# ML estimates for known or invented materials (not simulated directly)

triclinic Y12Sn5S28 (P1), (100) facet / ML-r²SCAN+rVV10 / valence band maximum below the vacuum level: 5.8 eV
Nb5B6(010) (Cmmm) contact to potassium bromate (11-20) (R3m) / ML-r²SCAN+rVV10 with HSE06 band edges (remark: this method failed a lab check) / Schottky barrier Φn: 1.8 eV
hafnium monosilicide (210) (Pnma) contact to antimony telluride (0001) (R-3m) / ML-r²SCAN+rVV10 with HSE06 band edges (remark: this method failed a lab check) / Schottky barrier Φn: -0.2 eV
monoclinic FeWF6 (P2/c), (120) facet / ML-r²SCAN+U / valence band maximum below the vacuum level: 5.9 eV
amorphous SiO2/HfO2 stack with an oxide layer whose cations are 75% actinium and 25% titanium / ML-r2SCAN (remark: a learned potential made the glass; this method failed a lab check; the HfO2 is largely crystalline) / change in threshold voltage: -0.49 V
orthorhombic TaBr2Cl2 (Immm), (010) facet / ML-r²SCAN+rVV10 / surface energy σ: 0.2 J/m^2
amorphous (TeO2)0.519(Bi2O3)0.244(P2O5)0.133(Al2O3)0.104 / ML-r²SCAN with HSE06's shift (remark: a learned potential made the glass; this method failed a lab check) / estimated Eg (Tauc): 3.9 eV
BaV8O21 (P-1), at 300 K / ML-r2SCAN / lattice thermal conductivity without isotope scattering: 2.1 W/m-K
ScTi3N5 (C2/m), at 300 K / ML-r2SCAN / lattice thermal conductivity without isotope scattering: 6 W/m-K
trigonal Y4InGe3Pd2Pt6 (P3m1) / ML-r2SCAN / estimated E_gap: 0.0 eV
amorphous (Al2O3)0.575(MgO)0.362(SiO2)0.063 / ML-r2SCAN (remark: a learned potential made the glass) / static relative permittivity: 8
tetragonal Ti2ZnSb3 (P-4m2), (111) facet / ML-r2SCAN / surface energy σ: 0.9 J/m^2
monoclinic C7H5ClN2O3 (P21/c) / ML-r²SCAN+rVV10 / estimated E_gap: 2.3 eV
hexagonal ZrFe3B2 (P6/mmm), (0001) facet / ML-r2SCAN / work function φ: 3.9 eV
orthorhombic ordered GaSb0.125As0.875 (Pmn21), (010) facet / ML-r²SCAN+rVV10 / valence band maximum below the vacuum level: 4.9 eV
orthorhombic CsIr2B2 (Fddd), (013) facet / ML-r²SCAN+rVV10 / work function φ: 3.1 eV
Er3Sb5O12 (I-43m) / ML-r²SCANh / formation energy per atom: -2.4 eV/atom
Ga3Te2 (C2/m) / ML-r²SCAN+rVV10 / formation energy per atom: -0.2 eV/atom
rhombohedral GaRhO3 (R-3) / ML-HSE06 / formation energy per atom: -1.4 eV/atom
P63/mmc RhTe(10-10) on P63/mcm Zr5Si3(10-10) / ML-r²SCAN+rVV10 (remark: this method failed a lab check) / ideal work of separation (W_sep): 3.2 J/m^2
monoclinic Bi2CdO4 (C2/m) / ML-HSE06 / estimated E_gap: 3.0 eV
tetragonal RhAu8 (I4/mmm) / ML-r2SCAN / unscreened plasma frequency: 5.5 eV
β-Al0.5In0.25Ga1.25O3/β-AlGa0.75In0.25O3 heterostructure, pseudomorphic on β-Al0.75Ga1.25O3(010) / an ML model of a dielectric-dependent hybrid + spin-orbit coupling (remark: this method failed a lab check) / conduction band offset of β-AlIn0.25Ga0.75O3 with respect to β-Al0.5In0.25Ga1.25O3: 0.4 eV
magnesium germanide (111) (Fm-3m)/CaMg2Bi2(01-11) (P-3m1) stack, coincidence cell 2 / ML-r²SCAN+rVV10 with HSE06 band edges / valence band offset of Mg2Ge with respect to CaMg2Bi2: -0.3 eV